Machine-learning estimates for materials that may not exist (not calculations).

With ML-r²SCAN, we obtain for orthorhombic titanium niobium thallium telluride (Ti₉Nb₅Tl₂Te₈) in Pnma, no. 62 an estimated band-gap energy of 0.00 eV. With ML-BEEF-vdW, on RPBE's structures, we obtain for the (017) surface of Fe2PtAl in Immm an E_ads of CO (BEEF-vdW) of -1.32 eV. With ML-HSE06 + spin-orbit coupling, we obtain for the interface of In₀.₁₂₅Ga₀.₈₇₅As₀.₂₅Sb₀.₇₅ with In₀.₆₂₅Al₀.₃₇₅As₀.₈₁₂₅Sb₀.₁₈₇₅, strained to InAs (001) (remark: this method failed a lab check) a CBO (In₀.₆₂₅Al₀.₃₇₅As₀.₈₁₂₅Sb₀.₁₈₇₅ − In₀.₁₂₅Ga₀.₈₇₅As₀.₂₅Sb₀.₇₅) of -0.09 eV. Calculations on orthorhombic RuAlSbS₂ in Pca2₁, no. 29 with ML-r²SCAN+rVV10 yield a hole effective mass of 1.24 m_e. With ML-r²SCAN+rVV10, we obtain for the (100) surface of PN9S in P21/c an ionisation energy of 7.13 eV. Calculations on a dilute As dopant in hexagonal Hf in P6₃/mmc, no. 194 with ML-r²SCAN yield an enthalpy of dissolution of the solute from its elemental form of -0.75 eV. Calculations on orthorhombic potassium sodium thallium oxide (K₂Na₃TlO₄) in Pnnm, no. 58 with ML-r²SCAN yield an electron band mass of 0.44 m_e. With ML-r²SCAN+rVV10, we obtain for a-GeSiSe (atomic ratio Ge:Si:Se = 15:39:46) (remark: a learned potential made the glass) a Young's modulus of 35.3 GPa. Calculations on a-Hf–Ti–La–O (15.9 at.% Hf, 11.7 at.% Ti, 6.9 at.% La and 65.5 at.% O) with ML-r²SCAN+rVV10 (remark: a learned potential made the glass) yield a density (d) of 7.00 g/cc. With ML-r²SCAN+rVV10, we obtain for Fm-3m La(110) on P6/mmm CoSn(20-21) (remark: this method failed a lab check) a work of interfacial separation of 2.69 J/m^2. Calculations on the Cd–a-Al₂O₃ interface with ML-r²SCAN (remark: a learned potential made the glass; this method failed a lab check) yield an effective workfunction Φ_eff of 3.81 eV. With ML-r²SCAN, we obtain for monoclinic Hf₃BN₅ in P2/m, no. 10 a bulk modulus B0 of 218 GPa.